Machine-learning estimates, not calculations

{"compound": "orthorhombic Cu2SnTe3(010)/orthorhombic YFeO3(100) stack", "method": "ML-predicted r2SCAN+rVV10", "remark": "this method failed a lab check: work of separation", "work of separation [J/m²]": 0.6}
{"compound": "bcc V(110)/C15 LuIr2(110) stack", "method": "ML-predicted r2SCAN+rVV10", "work of separation [J/m²]": 5.43}
{"compound": "cubic YB12(111)/hexagonal Ti(0001) stack", "method": "ML-predicted r2SCAN+rVV10", "work of separation [J/m²]": 8.67}
{"compound": "P63/mmc Ru(10-11) on Fm-3m YN(100)", "method": "ML-predicted r2SCAN+rVV10", "remark": "this method failed a lab check: work of separation", "work of separation [J/m²]": 2.11}
{"compound": "body-centered tetragonal In(101)/monoclinic NdS2(100) stack", "method": "ML-predicted r2SCAN+rVV10", "remark": "this method failed a lab check: work of separation", "work of separation [J/m²]": 0.67}
{"compound": "cubic C(100)/rhombohedral BaSnF6(10-10) stack", "method": "ML-predicted r2SCAN+rVV10", "work of separation [J/m²]": 0.43}
{"compound": "L12 ScRh3(111)/CsCl-type YbIn(111) stack", "method": "ML-predicted r2SCAN+rVV10", "work of separation [J/m²]": 3.28}
{"compound": "cubic NdSe(100)/hexagonal PtSn(10-11) stack", "method": "ML-predicted r2SCAN+rVV10", "work of separation [J/m²]": 2.09}
{"compound": "orthorhombic AuSn4(110)/tetragonal V3B2(100) stack", "method": "ML-predicted r2SCAN+rVV10", "work of separation [J/m²]": 3.02}
{"compound": "cubic Nb3Sn(111)/trigonal ZrS2(0001) stack", "method": "ML-predicted r2SCAN+rVV10", "remark": "this method failed a lab check: work of separation", "work of separation [J/m²]": 1.91}
{"compound": "tetragonal TaMoN(001)/rhombohedral Ga3PO7(11-20) stack", "method": "ML-predicted r2SCAN+rVV10", "remark": "this method failed a lab check: work of separation", "work of separation [J/m²]": 2.18}
{"compound": "bcc Cr(110)/rock-salt KI(110) stack", "method": "ML-predicted r2SCAN+rVV10", "remark": "this method failed a lab check: work of separation", "work of separation [J/m²]": 0.67}